# Values estimated by a neural network

## MoO2Cl2·H2O (#31)
ML-r2SCAN+rVV10 results
effective mass of electrons: 4.0 m_0

## Li6SO6 (#148)
ML-r2SCAN results
effective mass of electrons: 0.75 m_0

## TaCa7Si4O17F (#186)
ML-r2SCAN results
effective mass of electrons: 1.92 m_0

## TlPa3P4Se2O12 (#82)
ML-r2SCAN results
effective mass of electrons: 13.5 m_0

## CsTlCrSb6 (C2)
ML-r2SCAN+U+rVV10 results
effective mass of electrons: 0.91 m_0

## SiAg2Bi4SeO7 (#2)
ML-r2SCAN+rVV10 results
effective mass of electrons: 0.52 m_0

## C10H14N8Bi2 (P-1)
ML-r2SCAN+rVV10 results
effective mass of electrons: 2.00 m_0

## Cr2CuSrO8 (#2)
ML-r2SCAN results
effective mass of electrons: 12.0 m_0